Crystal	Symmetry	Functional	Formation energy [eV per atom]
Ba2Cu2PaSe5	C2/m, no. 12	ML-r²SCAN+rVV10	-1.57
KY(SeO4)2	I-4, no. 82	ML-DFT-r2SCAN	-1.65
Sr2IBrF2	P4mm	ML-r²SCAN+rVV10	-3.31
Y5Co2Sb	Fmmm	ML-vdW-DF-cx	-0.42